Estimates, from a fitted model

For each compound: ML-estimated enthalpy of formation [eV/atom]; ML-estimated thermal conductivity [W/(m K)]; ML-estimated θ_D [kelvin]; ML-estimated highest zone-center phonon frequency [cm⁻¹]; ML-estimated shear modulus [GPa]
orthorhombic TlIO2F2 (Pca21, orthorhombic) is -1.11, 0.52, 160, 722, 10.2
BiO3Rh is -1.12, 3.8, 350, 619, 62
SnCl4 (stannic chloride) is -1.07, 1.3, 130, 402, 4.60
Na4N is -0.06, 60, 240, 365, 6.9
LaN2 is -1.05, 10, 390, 1295, 64
Cs2SiCl6 is -1.90, 0.61, 140, 485, 5.1
PtSO5 is -1.02, 7.8, 320, 1173, 32.9
YbAlS3 is -1.79, 1.7, 290, 450, 28.9
Pb3Ga2(SiO4)3 is -2.33, 2.5, 400, 1027, 54
FeCoO3 is -1.52, 11, 580, 646, 91
Tb6Cr2IrSe14 is -1.53, 1.0, 240, 257, 33.7
CrO5 is -0.93, 3.1, 230, 1177, 8.0
Al2B3F15 is -3.44, 6.2, 480, 1030, 35.4
CsHf2N3 is -1.51, 5.1, 310, 705, 61
Be2O is -1.90, 57, 1100, 877, 108
Y4Er6O15 is -3.93, 6.4, 420, 622, 70
CaH4Br2O2 is -1.52, 1.5, 240, 2690, 11.2
ZnGa is -0.06, 74, 290, 201, 31.5
Cs2MnSb2S6 is -0.82, 0.69, 170, 383, 10.8
Y9K5F32 is -4.17, 3.1, 400, 456, 34.8
CaH2SO5 is -1.98, 1.9, 410, 2782, 21.6
Gd0.4Al0.6H3 is -0.26, 3.8, 510, 1793, 41.6
cubic O13Dy (Fm-3c, cubic) is -0.47, 1.5, 250, 1501, 11.6
Pt0.98Rh0.02Bi2 is -0.27, 15, 190, 152, 32.0